Estimated by a model fitted to DFT

tetragonal YSi$_{2}$ (001) deposited on Ga (111)
functional: ML-predicted r2SCAN+rVV10
work of separation: 1.62 J/m²